# Estimates from a network trained on simulations for real and hypothetical materials (not simulated directly)

TaTlOBr2N2 (C2, no. 5)
functional: ML-r2SCAN + SOC
r2SCAN band gap with spin-orbit coupling: 1.79 eV